Estimated by a model fitted to DFT

| formula | functional | remark | result |
|---|---|---|---|
| film of tetragonal Ca4P2O(001) on tetragonal Cu2CdSnTe4(001) | surrogate r²SCAN+rVV10 | - | work of separation per unit area 0.9 J/m² |
| film of cubic NbRh3(111) on cubic actinium dihydride (111) | surrogate r²SCAN+rVV10 | - | work of separation per unit area 2.73 J/m² |
| film of orthorhombic cadmium diphosphide (100) on cubic praseodymium nitride (100) | surrogate r²SCAN+rVV10 | - | work of separation per unit area 0.94 J/m² |
| film of cubic niobium(110) on trigonal CaIr2P2(10-10) | surrogate r²SCAN+rVV10 | this method failed a lab check: work of separation | work of separation per unit area 2.81 J/m² |
| film of hexagonal thulium(10-10) on cubic platinum(110) | surrogate r²SCAN+rVV10 | - | work of separation per unit area 5.62 J/m² |
| hafnium(0001) on a beryllium oxide (11−20) substrate | surrogate r²SCAN+rVV10 | this method failed a lab check: a work of adhesion's change between two substrates | interface separation energy 1.22 J/m² |
| P4/nmm InBi(102) on I4/mcm W5Si3(101) | surrogate r²SCAN+rVV10 | - | work of separation per unit area 2.05 J/m² |